Estimates, from a fitted model

Columns: ML-estimated workfunction [eV]; ML-estimated shear modulus G [GPa]; ML-estimated polycrystalline bulk modulus [GPa]
ZnSbIn3 is 4.21 10.2 41
CH<sub>6</sub>NSn<sub>0.98</sub>Ge<sub>0.02</sub>F<sub>3</sub> is 4.93 8.1 15
Mn2N is 3.86 88 140
Sc<sub>2</sub>Te<sub>2</sub>O (space group R-3m) is 4.44 28.9 54
Pd<sub>0.9</sub>Zn<sub>0.1</sub> is 5.11 51 180
Rb<sub>3</sub>SrInGeS<sub>6</sub> is 4.27 13.7 27
Ag<sub>7</sub>SbO<sub>6</sub> (space group P2<sub>1</sub>3) is 5.35 18.2 80
TlCoTe<sub>2</sub> is 4.67 19.5 38
Hf3Al0.57Si1.43 is 3.99 90 140
Hf<sub>3</sub>S<sub>4</sub> is 3.76 55 100
Hf<sub>0.95</sub>Pt<sub>0.05</sub> is 3.97 38.9 110
MgCdC4(SN)4 is 5.24 8.0 14
YbTi<sub>6</sub> is 3.71 41.1 90
La<sub>0.57</sub>Ca<sub>0.43</sub>B<sub>6</sub> is 2.74 146 180
La<sub>0.21</sub>Ca<sub>0.79</sub>B<sub>6</sub> is 2.63 110 170
PPbTe3 is 5.01 12.0 28